Q: What does ML-HSE06 give for ordered LaIn0.5Al0.5O3 (P21/c)?
A: The estimated VBM–CBM gap is 5.70 eV.